{"compound": "ZrCr2Co2AsO12", "space_group": "Pmc21", "method": "ML-r2SCAN+U+rVV10", "saturation magnetic polarisation Js [T]": 0.179}